formula & space group & theory & electronic dielectric constant \\
\hline
tetragonal CsNa$_{6}$Tl$_{2}$Cd$_{2}$F$_{13}$ & I4, no. 79 & ML-r2SCAN and HSE06 & 2.4 \\